Cu(001) on BaSO4(001) (baryte structure) / ML-r2SCAN+rVV10 (remark: this method failed a lab check) / interface separation energy: 0.5 J m-2
Zn(0001) on BaF2(111) (fluorite structure) / ML-r2SCAN+rVV10 (remark: this method failed a lab check) / interface separation energy: 0.4 J m-2
Cd(0001)/LiGaO2(010) (β-NaFeO2 type) / ML-r2SCAN+rVV10 (remark: this method failed a lab check) / interface separation energy: 0.8 J m-2
Al3Sc(111)/N-terminated TaN(10−12) (tungsten carbide structure) / ML-r2SCAN+rVV10 (remark: this method failed a lab check) / interface separation energy: 2.5 J m-2